Neural-network predictions for possibly hypothetical materials (not first-principles results):

Crystal & Symmetry & System & Functional & Remark & Result \\
\hline
cubic ScN (100)/tetragonal CuAlS$_{2}$ (110) heterostructure & - & - & ML-r2SCAN+rVV10 with HSE06 band edges & - & band offset VBM(ScN) − VBM(CuAlS$_{2}$) 0.28 eV \\
orthorhombic La$_{2}$S$_{5}$ & Immm & - & ML-r2SCAN+rVV10 & - & electron effective mass m* 0.53 mₑ \\
monoclinic Mg$_{2}$Y$_{2}$O$_{5}$ & Pm & - & ML-r2SCAN+U & - & elastic shear modulus 68 GPa \\
tetragonal Ag$_{2}$CaO$_{4}$ & I4$_{1}$/a & point defect V$_\text{Ca}$ & ML-HSE06 hybrid DFT & further charges may be stable & trap level E$_{t}$ − E$_{v}$ (0/-) 0.98 eV \\
Hf2TiO6 & Pca21 & - & ML-r2SCAN meta-GGA & - & static dielectric constant ε$_{0}$ 29.2 \\
triclinic NpYBa$_{2}$O$_{6}$ & P1 & - & ML-r2SCAN, quasi-harmonic to first order & - & average linear CTE at 300 K (r2SCAN) 8.7 10⁻⁶/K \\
tetragonal Bi$_{4}$Au$_{3}$RhSr$_{2}$ & P$\bar{4}$m2 & - & ML-r2SCAN+rVV10 & - & predicted VBM–CBM gap 0.00 eV \\
a-Zr-Ti-B-O (cation ratio Zr:Ti:B = 89:8:3) & - & - & ML-r2SCAN meta-GGA & a learned potential made the glass & dielectric constant κ (static) 23.8 \\
orthorhombic Ga$_{5}$Rh$_{3}$ & Pmmm & - & ML-r2SCAN meta-GGA & - & predicted VBM–CBM gap 0.00 eV \\
amorphous Cu-Al-Fe-P alloy (26 at.% Al, 25 at.% Fe and 7 at.% P, balance Cu) & - & - & ML-r2SCAN meta-GGA & a learned potential made the glass & volumetric mass density 6.54 g/cm³ \\
triclinic Cu$_{3}$Ag$_{3}$P$_{2}$S$_{8}$ & P1 & point defect Mo$_\text{Ag}$ & an ML model of the study of a defect (r2SCAN, against HSE06's band edges) & further charges may be stable & formation energy of the defect with the Fermi level at mid-gap, under growth conditions that favour it 3.81 eV \\
KNbO$_{3}$/BaSnO$_{3}$ on a (001) Sr$_{0.5}$Pb$_{0.5}$HfO$_{3}$ substrate & - & - & an ML model of a dielectric-dependent hybrid+SOC & this method failed a lab check & band offset CBM(BaSnO$_{3}$) − CBM(KNbO$_{3}$) -0.14 eV \\
MoPd3 & Pmmn & - & ML-r2SCAN meta-GGA & - & predicted VBM–CBM gap 0.00 eV \\
hexagonal Ti & P6/mmm & Ag as a dilute alloying solute & ML-r2SCAN meta-GGA & - & heat of solution ΔH$_{sol}$ from the pure element 0.46 eV \\
rhombohedral GaCeB$_{2}$O$_{6}$ (11$\bar{2}$0) surface & R$\bar{3}$ & - & ML-r2SCAN+U & - & surface energy σ 0.97 J m⁻² \\
triclinic Be$_{4}$Ac$_{3}$SmO$_{10}$ & P1 & - & ML-r2SCAN meta-GGA & without LO-TO splitting & highest phonon wavenumber at q = 0 (without LO–TO splitting) 877 1/cm \\
tetragonal ZnPt$_{2}$Mn & I4/mmm & - & ML-r2SCAN meta-GGA & - & ΔE$_{f}$ -0.69 eV/atom \\
triclinic Sc$_{2}$La$_{2}$CN$_{2}$O (10$\bar{1}$) surface & P1 & from the bulk band edges & ML-r2SCAN meta-GGA & - & ionization energy 2.63 eV \\
CsAgPtBr6 & P312 & - & ML-r2SCAN+rVV10 & - & electron effective mass m* 4.7 mₑ \\
tetragonal Al$_{4}$TiSr$_{4}$Ba$_{3}$N$_{10}$ (001) surface & I$\bar{4}$ & - & an ML model of the study of adsorption in HSE06 (starting from r2SCAN's structures) & - & E$_{ads}$ of H$_{2}$O (HSE06) -1.04 eV \\
MnGaSb2 & P-4m2 & (001) surface & ML-RPBE & - & RPBE adsorption energy of H 0.24 eV \\
a-Si-Mg-O (cation ratio Si:Mg = 86:14) & - & - & ML-r2SCAN meta-GGA & a learned potential made the glass & energy of formation per atom -2.90 eV/atom \\
La$_{0.5}$Bi$_{0.5}$Ga$_{0.75}$In$_{0.25}$O$_{3}$/Ca$_{0.5}$Sr$_{0.5}$HfO$_{3}$ on a (001) La$_{0.5}$Bi$_{0.5}$Ga$_{0.75}$In$_{0.25}$O$_{3}$ substrate & - & - & an ML model of a dielectric-dependent hybrid+SOC & this method failed a lab check & band offset CBM(Sr$_{0.5}$Ca$_{0.5}$HfO$_{3}$) − CBM(La$_{0.5}$Bi$_{0.5}$Ga$_{0.75}$In$_{0.25}$O$_{3}$) 1.42 eV \\
YSn$_{3}$/GaAs (001) Schottky junction & - & - & ML-r2SCAN with HSE06 band edges & this method failed a lab check & n-type Schottky barrier height 0.32 eV \\